Estimates for ideal, clean interfaces

estimated r2SCAN+rVV10 run on VP (10-10) (P6₃/mmc) grown on YSb (100) (Fm-3m) finished: work of separation = 1.2 J/m²
estimated r2SCAN+rVV10 run on Pm-3n Mo3Ge(110) on Im-3m Fe(110) finished: work of separation = 4.8 J/m²